| crystal | space group | functional | remark | result |
|---|---|---|---|---|
| C6H15AgF6Rb3P | #2 | ML-r2SCAN+rVV10 | - | conduction-band effective mass 1.38 m_e |
| CaZr(TaO4)2 | #13 | ML-r2SCAN meta-GGA | - | effective hole mass 3.5 m_e |
| crystalline HfZr–amorphous HfSiO4 interface, with 4.5 interfacial O atoms per nm² | - | ML-r2SCAN meta-GGA | a learned potential made the glass; this method failed a lab check | gate electrode EWF 3.89 eV |
| a-Hf29.3Mg6O64.7 | - | ML-r2SCAN meta-GGA | a learned potential made the glass | static dielectric constant ε0 18.3 |